| crystal | space group | theory | result |
|---|---|---|---|
| BrC6Ca | P-6m2 | ML-r2SCAN, from the Fermi surface | average plasma frequency 4.57 eV |
| Ca5In4Zn | P4/mmm | ML-r2SCAN | plasma energy ħω_p 5.77 eV |
| IrNi6V | P4/mmm | ML-r2SCAN | plasma energy ħω_p 3.63 eV |
| AlHf2W | P4/mmm | ML-r2SCAN | plasma energy ħω_p 4.30 eV |